At the ML-r2SCAN meta-GGA level, TiPdZn [Ama2, orthorhombic] shows an interband ε_2 at 2 eV of 22.4.
According to ML-r2SCAN meta-GGA, La3ZrCu4GeAu [P2] has an interband ε_2 at 2 eV of 17.5.
According to ML-r2SCAN meta-GGA, YIr2CuMo [P4/mmm, tetragonal] has an interband ε_2 at 2 eV of 26.5.
According to ML-r2SCAN meta-GGA, SrGdMg5Sc3 [Pnma, orthorhombic] has an interband ε_2 at 2 eV of 15.0.
According to ML-r2SCAN meta-GGA, TbPd3Au2 [P2_1/m, monoclinic] has an interband ε_2 at 2 eV of 17.3.
According to ML-r2SCAN meta-GGA, Ca4Pt2Ge5 [C2/m] has an interband ε_2 at 2 eV of 14.4.
According to ML-r2SCAN meta-GGA, Sc3MnMg2C2 [P3m1, trigonal] has an interband ε_2 at 2 eV of 12.7.
According to ML-r2SCAN meta-GGA, Ca4Mg6Cu3Sn8Rh10 [Cmmm, orthorhombic] has an interband ε_2 at 2 eV of 14.3.